Output of a DFT surrogate for materials that may not exist

* IrZnGe2 [Cmcm]: ML-r2SCAN meta-GGA formation energy -0.17 eV per atom
* Rh$_{3}$LaAs [I4mm]: ML-r2SCAN meta-GGA predicted band gap 0.00 eV
* amorphous Sr36Si25La23Ta16 oxide: ML-r2SCAN meta-GGA (remark: a learned potential made the glass) predicted gap with tail states 4.16 eV
* amorphous Si$_{12.6}$Mg$_{12.2}$Y$_{8.8}$Al$_{8.4}$O$_{47.6}$N$_{10.4}$: ML-r2SCAN+rVV10 (remark: a learned potential made the glass) formation energy -2.87 eV/atom
* NiCuPS$_{3}$ [P1], $\mathrm{Ni_{P}}$, at the defect's most favorable μ limit: ML-r2SCAN with HSE06 band edges (remark: further charges may be stable) formation energy with Fermi level in mid gap 1.44 eV
* Pnma YCrO3(100) on Fm-3m AgCl(100): ML-r2SCAN+rVV10 (remark: this method failed a lab check) work of separation 1.06 J/m²
* WHf$_{3}$B$_{7}$ [Cmcm], neutral $\mathrm{V_{W}}$, W-rich limit: ML-r2SCAN meta-GGA formation energy 2.48 eV
* Co$_{6}$LaGe$_{4}$ [P$\bar{6}$m2], (0001) surface plane: ML-r2SCAN meta-GGA adsorption energy of H by r2SCAN -1.00 eV
* C20H28Ba3N2O20 [P-1]: ML-r2SCAN+rVV10 hole mass 15.9 m_e
* Pm-3m BaNbO3(100) on I4/mcm Ba3SiO5(001): ML-r2SCAN+rVV10 (remark: this method failed a lab check) work of separation 1.95 J/m²
* BiInSn2S5 [Cmc21]: ML-r2SCAN and r2SCAN+rVV10 static dielectric constant 51.1
* amorphous Si$_{35.4}$Y$_{2.3}$O$_{38.7}$N$_{23.7}$: ML-r2SCAN+rVV10 (remark: a learned potential made the glass) density 2.79 g/cm³
* CdMg$_{2}$O$_{3}$ [Cc]: ML-r2SCAN meta-GGA predicted band gap 2.27 eV
* amorphous Mg/W/Hf-doped SiO$_{2}$ (11 cation % Mg, 9 cation % W and 4 cation % Hf): ML-r2SCAN with HSE06's shift (remark: a learned potential made the glass; this method failed a lab check) predicted Tauc gap 4.92 eV
* Al(001) on NiSi(011) (MnP structure): ML-r2SCAN+rVV10 (remark: this method failed a lab check) work of separation 2.36 J/m²
* LiAl5O2N4 [P2/m], (001) surface: ML-r2SCAN meta-GGA ionization potential 4.64 eV
* Sc$_{3}$S$_{4}$ [P6$_{3}$/m], neutral $\mathrm{V_{S}}$, S-rich limit: ML-r2SCAN meta-GGA formation energy 4.36 eV
* CuLi$_{3}$S$_{2}$ [Ibam], (010) surface plane: ML-r2SCAN meta-GGA surface energy 0.42 J/m²
* Ru$_{15}$Pd$_{2}$BiGa$_{18}$Mg$_{3}$ [P$\bar{4}$2m]: ML-r2SCAN meta-GGA plasma frequency 3.31 eV
* a-AlNdO$_{3}$/Si$_{3}$Ge interface: ML-r2SCAN with hybrid band edges (remark: a learned potential made the glass; this method failed a lab check; 4f levels left out) electron barrier 2.15 eV
* MgS [Fm$\bar{3}$m], $\mathrm{As_{S}}$: ML-r2SCAN with HSE06 band edges (remark: further charges may be stable) transition level above valence band (0/-1) 1.46 eV
* Na$_{3}$B$_{4}$C$_{32}$ [P2/m]: ML-r2SCAN meta-GGA formation energy -0.06 eV per atom
* KInSe2 [I4/mcm], Cl on Se's site: ML-r2SCAN+rVV10 with HSE06 band edges (remark: further charges may be stable) transition level above valence band (0/-1) 2.26 eV
* PbTiO3/AgTa0.25Sb0.75O3 on KTaO3(001): an ML model of a dielectric-dependent hybrid + spin-orbit coupling (remark: this method failed a lab check) hole barrier from the first layer into the second 0.63 eV
* Ta$_{2}$Ni$_{2}$ScLa [P$\bar{3}$m1]: ML-r2SCAN meta-GGA bulk modulus 110 GPa
* Hf$_{2}$ScCuN$_{4}$ [P$\bar{3}$m1]: ML-r2SCAN meta-GGA predicted band gap 1.36 eV
* amorphous Zn-Sn-Al-O (cation ratio Zn:Sn:Al = 54:35:11): ML-r2SCAN+rVV10 (remark: a learned potential made the glass) density 5.84 g/cm³
* KPrF4 [Pnma], interstitial H: an ML model of the study of a defect (r2SCAN+rVV10, against HSE06's band edges) (remark: further charges may be stable) defect's formation energy in mid-gap, under the growth that favours it 1.39 eV
* Ta$_{3}$LaAc$_{2}$O$_{12}$ [P1], (100) surface plane, from the bulk band edges: ML-r2SCAN meta-GGA ionization potential 6.12 eV
* C$_{9}$H$_{16}$N$_{2}$O$_{6}$ [Cc]: ML-r2SCAN+rVV10 hole mass 10.3 m_e
* Nd$_{4}$PdO$_{8}$ [C2/c], (20$\bar{1}$) surface plane: ML-r2SCAN meta-GGA surface energy 1.06 J/m²
* magnetoplumbite-type Ga$_{12}$PbO$_{19}$: ML-r2SCAN meta-GGA mean electron effective mass 0.37 electron masses